Surrogate-model predictions

crystal	case	functional	remark	result
β-Ga2O3	first-neighbour pair formed by one C atom in place of a host O atom and Mo occupying one Ga site	ML-HSE06	shallow levels aren't counted	charge transition level (+7/+6) below the conduction band minimum 3.46 eV
litharge-type SnO	vacancy-assisted C on O sites (with V_O) in charge state 0	ML-estimated r2SCAN	-	migration energy 1.93 eV